The following values are all machine-learning estimates of the named functional's results, rather than calculations or measurements. Some random noise has been added.

In this work, the best-site segregation energy for ZrOs on Si(001) with interstitial Ti at the interface (remark: an idealized interface) at the estimated r2SCAN level is about -1.5 eV.
Modelling an extra Mo atom between lattice sites captured by a vacancy left by a missing Mo atom in MoS2 (P63/mmc) with estimated HSE06, one finds that the binding energy (separated minus paired, all defects neutral) is 6.7 eV.
Estimated r2SCAN predicts the interface segregation energy (lowest-energy interface site minus semiconductor bulk site) for one Cu atom in an interstitial position at the buried interface of Ni2Si-covered SiGe(001) (remark: an idealized interface) to be -2.0 eV.
System: In on a host lattice site at the interface of Si(001) with an overlayer of Cu (fcc) (remark: an idealized interface); functional: estimated r2SCAN; segregation energy per atom (most stable interface position minus a position inside the semiconductor): -1.19 eV.
The relaxed work of separation (impurity left on the energetically preferred surface) that estimated r2SCAN+rVV10 assigns to a film of Cu(001) on Sr-ended cubic perovskite-type SrMoO3(001) with 10.2 atoms/nm² of P at the interface (remark: this method has passed no lab check, and failed one on pairs that react) is 1.33 J/m2.
Based on estimated HSE06, the pair binding energy (neutral charge states, negative if unbound) for a single Pt atom replacing Ge next to the Mo interstitial in germanium is estimated at 1.3 eV.
The estimated HSE06 functional places the cluster binding energy (isolated neutral vacancy and dopants minus the neutral cluster) for a vacancy decorated with two Se and two Ga on adjacent substitutional sites in germanium at about 5.5 eV.
What does estimated r2SCAN give for the dopant segregation energy (positive if the dopant prefers the semiconductor interior to every interface site) of one F atom in an interstitial position placed at the BaGe-on-Si(111) interface (remark: an idealized interface)? about -3.75 eV.
The film-substrate work of separation (including relaxation, with the impurity remaining on the surface where it is more stable) for the NiAl(110)-on-WB(110) (α-MoB structure) interface carrying N impurities at 2.7e14 cm⁻² (remark: not checked against measurements), according to estimated r2SCAN, is 2.2 J/m².
